Predictions of a model fitted to DFT (not calculations).

Within ML-r2SCAN+rVV10 with HSE06 band edges, cubic GaN(100) with a BiInO3(100) overlayer, coincidence cell 2 is found to have a valence band offset ΔEv (positive if lower in GaN) of -0.17 eV. Within ML-r2SCAN+rVV10 with HSE06 band edges, CaMg2As2(0001) with a CdTe(100) overlayer is found to have a valence band offset ΔEv (positive if lower in CaMg2As2) of -0.44 eV. Within ML-r2SCAN+rVV10 with HSE06 band edges, SnO2(100) with an InGaP2(001) [zincblende (100)] overlayer, coincidence cell 4 is found to have a valence band offset ΔEv (positive if lower in SnO2) of 3.05 eV. Within ML-r2SCAN+rVV10 with HSE06 band edges, PtF4(100) with a ZnTe(110) overlayer is found to have a valence band offset ΔEv (positive if lower in PtF4) of 1.73 eV.